Machine-learning estimates, not calculations

crystal & method & remark & work of separation per unit area [J m-2] \\
\hline
barium calcium tungstate (110) with a vanadium nitride (100) overlayer & surrogate r²SCAN+rVV10 & this method failed a lab check: work of separation & 2.1 \\
CsAuCl₃(112) with a titanium dioxide (101) [I4₁/amd] overlayer & surrogate r²SCAN+rVV10 & - & 0.3 \\
Fd-3m LuIr2(111) on P-31c Ti6O(10-10) & surrogate r²SCAN+rVV10 & - & 5.5 \\
Cu₂SiSe₃(010) with a Hf₅Si₃(101̄0) overlayer & surrogate r²SCAN+rVV10 & this method failed a lab check: work of separation & 2.9 \\
Zr₃Al₃C₅(0001) with a TaNi₂(001) overlayer & surrogate r²SCAN+rVV10 & - & 3.4 \\
magnesium sulfide (100) with a monoclinic alumina(100) overlayer & surrogate r²SCAN+rVV10 & - & 0.3 \\
Fm-3m Rb2S(110) on Pm-3m KMgF3(110) & surrogate r²SCAN+rVV10 & - & 0.6 \\
nickel disilicide (111) with a tantalum nitride (112̄0) [P6̄m2] overlayer & surrogate r²SCAN+rVV10 & - & 3 \\